Machine-learning estimates, not calculations

When P6_3/mmc MnSb (10-10) with a P4/nmm HfSiS (001) overlayer is calculated with surrogate r2SCAN+rVV10, the work of separation (WoS) is 0.32 J m-2.
When Bi (0001)/rhombohedral trifluoride-structured AlF3 (10−10) is calculated with surrogate r2SCAN+rVV10 (remark: this method failed a lab check: a work of adhesion's change between two substrates), the interfacial cleavage energy is 0.17 J m-2.
We ran surrogate r2SCAN+rVV10 on Fm-3m Ir (100) with a P4/mbm V3B2 (201) overlayer and found that its work of separation (WoS) is 6.06 J m-2.
We ran surrogate r2SCAN+rVV10 on Pm-3m FeCo (110) with an Im-3m W (110) overlayer and found that its work of separation (WoS) is 5.42 J m-2.